Surrogate-model predictions (not simulated directly).

| Compound | Space group | System | Theory | Remark | Result |
|---|---|---|---|---|---|
| monolayer TiS3 on IrO2(110) | - | - | ML-r2SCAN+rVV10 | - | rigid work of separation 1.4 J/m² |
| cubic Ag2Mg | Fd-3m, No. 227 | Ag–Mg antisite pair, charge: 0 | ML-r2SCAN meta-GGA | - | formation energy of a close antisite pair 0.7 eV |
| monoclinic Ca2KO16RbRe2W2 | P2, No. 3 | - | ML-r2SCAN meta-GGA | - | ε_inf 3.3 |
| NiZn on AlSb(001) | - | - | ML-r2SCAN meta-GGA | - | interface energy 0.7 J/m² |
| trigonal MgCl2(0001) on top of cubic GaAs(111)A, coincidence cell 2 | - | - | ML-r2SCAN+rVV10 | this method failed a lab check | work of separation per unit area 0.2 J/m² |
| a-Si-Cu-O (36 at.% Cu and 13 at.% O, balance Si, mass density 2.184 g cm⁻³) | - | - | ML-r2SCAN+rVV10 | a learned potential made the glass | Young's modulus 99 GPa |
| monoclinic CdNTi2 (20-1) | C2/m, No. 12 | - | ML-r2SCAN meta-GGA | - | surface energy γ 1.5 J/m² |
| triclinic EuH64Sn15 (10-1) | P1, No. 1 | - | ML-r2SCAN+rVV10 | - | surface energy γ 0.1 J/m² |
| Ga2S3 | Cc | - | ML-r2SCAN and r2SCAN+rVV10 | - | total (electronic + ionic) dielectric constant 9 |
| monoclinic AmClS | C2/m, No. 12 | - | ML-r2SCAN+rVV10 | - | estimated bandgap 0.0 eV |
| amorphous Si44Sc39Ta17 oxide | - | - | ML-r2SCAN meta-GGA | a learned potential made the glass | energy of formation -3.2 eV/atom |
| orthorhombic Ba6Fe5Rh | Cmmm, No. 65 | - | ML-r2SCAN meta-GGA | - | formation energy from the elements 0.2 eV/atom |
| triclinic Li4NbO12V3 | P1, No. 1 | - | ML-r2SCAN meta-GGA | - | mean linear CTE at 300 K 15 ppm/K |
| crystalline Cu3Ta electrode on amorphous ZrO2, with 2 interfacial O atoms per nm² | - | - | ML-r2SCAN meta-GGA | a learned potential made the glass | unrelaxed work of adhesion 3.3 J/m² |
| PbTi0.75Hf0.25O3–NaTaO3 heterointerface, (001) orientation, at the in-plane lattice constant of SrTiO3 | - | - | an ML model of a dielectric-dependent hybrid + spin-orbit coupling | this method failed a lab check | valence band offset of PbHf0.25Ti0.75O3 with respect to NaTaO3 1.4 eV |
| monoclinic C6H2NF5 | Cc, No. 9 | - | ML-r2SCAN+rVV10 | - | effective mass of a hole (m*h) 8 mₑ |
| rhombohedral BiLaO3 | R-3c, No. 167 | Bi interstitial, growth conditions most conducive to defect formation | ML-r2SCAN with HSE06 band edges | further charges may be stable | defect formation enthalpy with the Fermi energy at midgap 3.8 eV |
| cubic AgF6U | Fm-3m, No. 225 | - | ML-r2SCAN+U | - | effective mass of a hole (m*h) 8 mₑ |
| orthorhombic N5Y4Zr | Pbam, No. 55 | - | ML-DFT (PBEsol) | - | estimated bandgap 0.0 eV |
| orthorhombic CaMg2Te3 | Pnnm, No. 58 | - | ML-r2SCAN+rVV10 | - | effective mass of a hole (m*h) 0.7 mₑ |
| Bi2Te3 monolayer/NiAl(110) | - | - | ML-r2SCAN+rVV10 with HSE06 band edges | this method failed a lab check | Schottky barrier Φn -0.7 eV |
| cubic AsCo2Hf | Fm-3m, No. 225 | - | ML-DFT (PBEsol) | - | electron-phonon resistivity at 300 K 63 μΩ·cm |
| orthorhombic O4TaYb | Ibam, No. 72 | - | ML-r2SCAN meta-GGA | - | effective mass of a hole (m*h) 4 mₑ |
| cubic AlIn7Sb8 | F-43m, No. 216 | temp. 300 K | ML-r2SCAN meta-GGA | - | κL (isotopically pure) 12 W/m·K |